Learned estimates of DFT results.

With ML-r²SCAN+rVV10, we obtain for Zr-terminated zirconium diboride (0001) with a rhodium(111) overlayer (remark: this method failed a lab check) a reversible work per unit area to separate the interface into two free surfaces of 5.9 J/m². Calculations on Si-terminated trimolybdenum silicide (110) with a CuPd(110) overlayer with ML-r²SCAN+rVV10 (remark: this method failed a lab check) yield a reversible work per unit area to separate the interface into two free surfaces of 3.6 J/m².